Machine-learning estimates, not calculations

When Ag on Hf's site next to W on Hf's site in monoclinic HfO2 is calculated with ML-predicted HSE06 (remark: shallow levels aren't counted), the position of the -2/-3 level above the VBM is 4.24 eV.